Estimates for ideal, clean interfaces

tetragonal TaAs(001)/tetragonal Pd₄S(001) junction by ML-estimated r²SCAN+rVV10 => ideal work of separation (W_sep) 4.41 J/m^2
I4/mcm Mo2B(101) on Fd-3m ZrMo2(110) by ML-estimated r²SCAN+rVV10 => ideal work of separation (W_sep) 6.01 J/m^2
tetragonal FePt(001)/cubic Fe(100) junction by ML-estimated r²SCAN+rVV10 => ideal work of separation (W_sep) 4.38 J/m^2
hexagonal Zr(0001)/hexagonal K₃P(101̄0) junction by ML-estimated r²SCAN+rVV10 (remark: this method failed a lab check: work of separation) => ideal work of separation (W_sep) 0.84 J/m^2
cubic YZn(110)/α-Ta(110) junction by ML-estimated r²SCAN+rVV10 => ideal work of separation (W_sep) 3.24 J/m^2
cubic Nb₃Ge(111)/body-centered cubic Li(111) junction by ML-estimated r²SCAN+rVV10 => ideal work of separation (W_sep) 2.05 J/m^2
body-centered cubic Nb(110)/tetragonal Hf₂Si(101) junction by ML-estimated r²SCAN+rVV10 => ideal work of separation (W_sep) 3.77 J/m^2
P4/nmm ZrSiS(001) on Im-3m Cs(100) by ML-estimated r²SCAN+rVV10 => ideal work of separation (W_sep) 0.78 J/m^2
Rh(001)/N-ended ε-Fe2N-type Ta₂N(1̄21̄1) by ML-estimated r²SCAN+rVV10 (remark: this method has passed no lab check, and failed one on pairs that react) => separation work 4.87 J/m^2
cubic RuAl(100)/cubic Ti₂C(100) junction by ML-estimated r²SCAN+rVV10 => ideal work of separation (W_sep) 6.75 J/m^2
tetragonal YB₄(001)/tetragonal Cu₂ZnSiTe₄(110) junction by ML-estimated r²SCAN+rVV10 (remark: this method failed a lab check: work of separation) => ideal work of separation (W_sep) 1.91 J/m^2
body-centered cubic Nb(110)/B2 NdCd(111) junction by ML-estimated r²SCAN+rVV10 => ideal work of separation (W_sep) 2.69 J/m^2
P-421c Pd4Se(100) on P63/mmc Re(10-11) by ML-estimated r²SCAN+rVV10 => ideal work of separation (W_sep) 5.14 J/m^2
A15 Nb₃Te(111)/trigonal SnSe₂(0001) junction by ML-estimated r²SCAN+rVV10 (remark: this method failed a lab check: work of separation) => ideal work of separation (W_sep) 3.18 J/m^2
tetragonal Ir₃Si(110)/orthorhombic Bi₂GeO₅(100) junction by ML-estimated r²SCAN+rVV10 (remark: this method failed a lab check: work of separation) => ideal work of separation (W_sep) 2.82 J/m^2
cubic Nb₃Pt(111)/rhombohedral Bi₄Se₃(0001) junction by ML-estimated r²SCAN+rVV10 => ideal work of separation (W_sep) 3.02 J/m^2